Predictions of a model fitted to DFT for possibly hypothetical materials:

Formula, Symmetry, Method, Shear modulus [GPa]
Ra3Sb2Se6, Cmm2, ML-DFT-r2SCAN, 12.5
LaRhZnSnAs, P4/nmm, ML-DFT-r2SCAN, 37.5
Pd18ZnGa11Al6, P3m1, ML-DFT-r2SCAN, 46.4
Zr5Se6, C2/m, ML-r2SCAN+rVV10, 45.4
Ba6BiAl(BO3)6, P-3m1, ML-r2SCAN+rVV10, 41.4
Zr4CuGa, P-1, ML-DFT-r2SCAN, 40.0
FeNiBiBO6, P-1, ML-r2SCAN+U, 72
TcPdSi, I4mm, ML-DFT-PBEsol, 86